TaSi2(0001) covered by Ag(111) | ML-r2SCAN+rVV10 (remark: this method failed a lab check) | work of separation 2.3 J m-2
Mo-terminated Mo3Si(001) covered by Al(001) | ML-r2SCAN+rVV10 (remark: this method failed a lab check) | work of separation 3.4 J m-2
V-terminated SrVO3(001) covered by Os(0001) | ML-r2SCAN+rVV10 (remark: this method failed a lab check) | work of separation 2.3 J m-2
RuAl(110) on MgF2(110) (rutile structure) | ML-r2SCAN+rVV10 (remark: this method failed a lab check) | work of separation 0.6 J m-2
TaSi2(0001) covered by Pt3Sn(111) | ML-r2SCAN+rVV10 (remark: this method failed a lab check) | work of separation 4.0 J m-2
Hf(0001) on VB(101) (CrB structure) | ML-r2SCAN+rVV10 (remark: this method failed a lab check) | work of separation 4.6 J m-2
Ti-terminated Ti5Si3(0001) covered by Ni(111) | ML-r2SCAN+rVV10 (remark: this method failed a lab check) | work of separation 4.2 J m-2
NiSi(111) covered by Ca(111) | ML-r2SCAN+rVV10 (remark: this method failed a lab check) | work of separation 2.5 J m-2
YOF(0001) covered by Pd(111) | ML-r2SCAN+rVV10 (remark: this method failed a lab check) | work of separation 0.6 J m-2
RuAl(110) on NiSi(111) (MnP structure) | ML-r2SCAN+rVV10 (remark: this method failed a lab check) | work of separation 3.8 J m-2
Nb2O5(111) covered by NiAl(110) | ML-r2SCAN+rVV10 (remark: this method failed a lab check) | work of separation 1.0 J m-2
TiB(210) covered by Ta(110) | ML-r2SCAN+rVV10 (remark: this method failed a lab check) | work of separation 4.7 J m-2
WO3(010) covered by Sn(100) | ML-r2SCAN+rVV10 (remark: this method failed a lab check) | work of separation 0.5 J m-2
CoSi(001) covered by Ni(111) | ML-r2SCAN+rVV10 (remark: this method failed a lab check) | work of separation 4.1 J m-2
Sn(100) on MoB(110) (α-MoB structure) | ML-r2SCAN+rVV10 (remark: this method failed a lab check) | work of separation 2.0 J m-2
Pb(001) on NbB(010) (CrB structure) | ML-r2SCAN+rVV10 (remark: this method failed a lab check) | work of separation 2.5 J m-2